Calculated results with some random noise added

| formula | symmetry | case | theory | remark | result |
|---|---|---|---|---|---|
| 4H-SiC | P63mc | single N atom replacing C as a nearest neighbour of one S atom in place of a host C atom | approximate HSE06 | - | +3/+2 level relative to the VBM 2.74 eV |
| wurtzite GaN | P63mc | complex of substitutional iron on the gallium sublattice and the nitrogen vacancy | approximate HSE06 | - | +2/+1 charge-state transition energy above the VBM 0.72 eV |
| HfO2 | Pca21 | Al on Hf's site next to Ti on Hf's site | approximate HSE06 | - | transition level for -1/-2 relative to the VBM 3.39 eV |
| c-Si | - | Ga in place of one Si atom beside an Au atom occupying a Si site | approximate HSE06 | - | transition level above valence band (+1/0) 0.4 eV |
| β-Ga2O3 | - | 1NN complex of substitutional Ca on the Ga site with Ti at a site normally held by Ga | approximate HSE06 | at or just beyond a band edge in HSE06 | ε(0/-1) − E_V 4.2 eV |
| α-Al2O3 | - | F_O-Hf_Al pair | approximate HSE06 | - | -1/-2 level relative to the VBM 7.26 eV |
| wurtzite AlN | - | Hf on the Al site paired with Mg replacing an Al atom | approximate HSE06 | - | thermodynamic 0/-1 level above the valence band 5.65 eV |